ML estimates for materials that may not exist:

When Ca4V2Bi2B6O21 (space group C2, No. 5) is calculated with ML-r2SCAN, the mean linear thermal expansion at 300 K is 8 ppm/K.

When Ni2B (space group I4/mcm) is calculated with ML-r2SCAN, the mean linear thermal expansion at 300 K is 10 ppm/K.

We ran ML-r2SCAN on Nb3Si (space group Pm-3n) and found that its mean linear thermal expansion at 300 K is 7 ppm/K.

We ran ML-r2SCAN on ZnH4C4O4 (space group C2/c) and found that its mean linear thermal expansion at 300 K is 16 ppm/K.

When SmN (space group Fm-3m, No. 225) is calculated with ML-r2SCAN, quasi-harmonic to first order, the mean linear thermal expansion at 300 K by r2SCAN is 10 10⁻⁶/K.

When SrCoO3 (space group Pm-3m, No. 221) is calculated with ML-r2SCAN, quasi-harmonic to first order, the mean linear thermal expansion at 300 K by r2SCAN is 17 10⁻⁶/K.

When Zn2GeO4 (space group Fd-3m) is calculated with ML-r2SCAN, the mean linear thermal expansion at 300 K is 8 ppm/K.

When Ac6SnO10 (space group P2/m, No. 10) is calculated with ML-r2SCAN, quasi-harmonic to first order, the mean linear thermal expansion at 300 K by r2SCAN is 9 10⁻⁶/K.

We ran ML-r2SCAN, quasi-harmonic to first order on LaZr4B (space group P6/mmm, No. 191) and found that its mean linear thermal expansion at 300 K by r2SCAN is 7 10⁻⁶/K.

When Cu2InAlSe2S2 (space group P-1) is calculated with ML-r2SCAN, quasi-harmonic to first order, the mean linear thermal expansion at 300 K by r2SCAN is 9 10⁻⁶/K.

We ran ML-r2SCAN, quasi-harmonic to first order on Ta4Os (space group I4/m) and found that its mean linear thermal expansion at 300 K by r2SCAN is 5 10⁻⁶/K.

We ran ML-r2SCAN on CoAg (space group P6/mmm, No. 191) and found that its mean linear thermal expansion at 300 K is 17 ppm/K.

We ran ML-r2SCAN, quasi-harmonic to first order on Ho2Mn2C3 (space group C2/m) and found that its mean linear thermal expansion at 300 K by r2SCAN is 7 10⁻⁶/K.

When Cu2BeSiS4 (space group I-4, No. 82) is calculated with ML-r2SCAN+rVV10, the mean linear thermal expansion at 300 K is 9 ppm/K.

When Sr3Hf2O7 (space group Pbcn, No. 60) is calculated with ML-r2SCAN, quasi-harmonic to first order, the mean linear thermal expansion at 300 K by r2SCAN is 8 10⁻⁶/K.

We ran ML-r2SCAN, quasi-harmonic to first order on Mg7ScPt8 (space group P3m1, No. 156) and found that its mean linear thermal expansion at 300 K by r2SCAN is 12 10⁻⁶/K.